formula; functional; remark; electron barrier [eV]
monolayer InSe on Zr(10-10); ML-r²SCAN+rVV10 with HSE06 band edges; this method failed a lab check; 1.0
1L-arsenene on a NiSi2(111) electrode; ML-r²SCAN+rVV10 with HSE06 band edges; this method failed a lab check; 0.8
1L-GeS on a Bi(0001) electrode; ML-r²SCAN+rVV10 with HSE06 band edges; this method failed a lab check; 1.1
monolayer SnSe on WSi2(110); ML-r²SCAN+rVV10 with HSE06 band edges; this method failed a lab check; 0.6
1L-WSSe (Se side down) on a Tl(10-10) electrode; ML-r²SCAN+rVV10 with HSE06 band edges; this method failed a lab check; 0.6
monolayer GaS on Nb(110); ML-r²SCAN+rVV10 with HSE06 band edges; this method failed a lab check; 1.5
1L-Bi2Te3 on a Sn(101) electrode; ML-r²SCAN+rVV10 with HSE06 band edges; this method failed a lab check; -0.7
monolayer GaTe on Rh(110); ML-r²SCAN+rVV10 with HSE06 band edges; this method failed a lab check; 0.9